Read every value below as a machine-learned estimate of what the stated method would give, not as a calculation or measurement. Some random noise has been added.

The predicted bulk-to-interface segregation energy for an extra vanadium atom between lattice sites at the interface between Nb and SiGe(110) (remark: an idealized interface), using ML-r2SCAN, is -2.5 eV.
[ML-r2SCAN] The interfacial segregation energy (energy at the preferred interface site, taking the semiconductor interior as zero) for the C_Ge substitutional defect sitting between the ScSi film and the Ge(001) surface (remark: an idealized interface) is about -1.4 eV.
For the Fe interstitial placed at the Er-on-Si(001) interface (remark: an idealized interface), the interfacial segregation energy (energy at the preferred interface site, taking the semiconductor interior as zero) at the ML-r2SCAN level of theory is about -2.21 eV.
Going by ML-r2SCAN, the segregation energy per dopant atom for Se at a site normally held by Ge at an interface site in the Be/Ge(110) stack (remark: an idealized interface) should be about -1.90 eV.
With ML-r2SCAN, the segregation energy (final minus initial energy as the dopant leaves the semiconductor interior for the best interface site) for a single Te atom replacing Si at the buried interface of NiAs (NiAs type)-covered SiGe(001) (remark: an idealized interface) is about -2.1 eV.
Note on interstitial Zr at the plane of contact between PtGe2 (CaCl2 type) and Si(110) (remark: an idealized interface): segregation energy (negative when the best interface site is more stable than a site inside the semiconductor) with ML-r2SCAN is about -2.60 eV.
As for NiSi2 on Ge(111) with interstitial H at the interface (remark: an idealized interface), the interface segregation energy (lowest-energy interface site minus semiconductor bulk site) with ML-r2SCAN comes out at -0.6 eV.
Method: ML-r2SCAN; property: segregation energy (minimum dopant energy over interface sites minus its energy within the semiconductor); structure: Ca5Ge3 on Si(110) with a substitutional Al atom at the interface (remark: an idealized interface); value: -1.39 eV.
Estimated solute segregation energy (energy with the dopant at its preferred interface site less that with it in the semiconductor) for interstitial N at the interface of Rh on Ge(110) (remark: an idealized interface) (ML-r2SCAN): about -1.38 eV.
Question: For the NbGe2/Si(111) interface with an interstitial Cu atom (remark: an idealized interface), what is the segregation energy (dopant energy at the best interface site minus that inside the semiconductor) in ML-r2SCAN? Answer: about -1.83 eV.
The entry for As substituting for Si at the interface that SiGe(001) forms with ScSi (CrB type) (remark: an idealized interface) records the ML-r2SCAN energy of segregation (dopant at the optimal interface site minus dopant in the semiconductor) as about -1.9 eV.
